In place of calculations or measurements, all entries below give a machine-learned model's estimate of what the named method would yield. Some random noise has been added.

The ML-HSE06 result for the binding energy of the nearest-neighbour configuration of one Fe atom in an interstitial position and the Co-on-Si substitution in Si (remark: all defects neutral) is about 2.03 eV.
Based on ML-HSE06, the binding energy (drop in energy from two distant neutral defects to one neutral pair) for interstitial H with Sr occupying one Ge site as its nearest neighbour in germanium is estimated at about 1.8 eV.
We report the ML-r2SCAN interfacial segregation energy for a single Zn interstitial at the interface of Si(111) with an overlayer of Gd5Si3 (relaxed from COD 1533596) (remark: an idealized interface) as about -2.22 eV.
Using ML-r2SCAN+rVV10, we find that the separation energy per unit area (after relaxation, impurity kept on the side that minimizes the energy) for the Pd(001)/TiN(001) (rock salt structure) interface with H at a coverage of 0.78 ML (remark: this method has passed no lab check, and failed one on pairs that react) is 2.2 J/m2.
The ML-r2SCAN separation energy per unit area (after relaxation, impurity kept on the side that minimizes the energy) for the Re(0001)/NbN(001) (rock salt structure) stack with B at 4.1 atoms per nm² between the layers (remark: not checked against measurements) is 3.3 J/m².
System: CrB-type NbB(111) coated with Zn(0001), with 2.4e14 Cl atoms per square centimetre at the boundary (remark: not checked against measurements); functional: ML-r2SCAN; relaxed work of separation (cost per unit area of detaching the film, with the impurity on the more favourable face): 1.6 J/m².
In ML-r2SCAN, the work of separation after relaxation associated with an interface holding N at 0.40 monolayer coverage between Pd(111) and baddeleyite-type ZrO2(111) (remark: not checked against measurements) is about 0.0 J/m2.
The ML-r2SCAN data give the work of separation for a film of Al(001) on rock salt-type LiF(001) with 4.2e14 atoms/cm² of Zr at the interface (remark: not checked against measurements) as 0.7 J/m².
